{"formula": "Ni(110) contact to 1L-MoTe2", "xc": "ML-r2SCAN+rVV10 with HSE06 band edges", "remark": "this method failed a lab check", "ΦBn [eV]": 0.68}
{"formula": "PdTe2 contact to 1L-SnSe", "xc": "ML-r2SCAN+rVV10 with HSE06 band edges", "remark": "this method failed a lab check", "ΦBn [eV]": 1.09}